Surrogate-model predictions

R-3c LaAlO3(10-14)/I4/mcm Ba3SiO5(112) interface | surrogate r2SCAN+rVV10 | ideal work of separation: 0.7 J/m²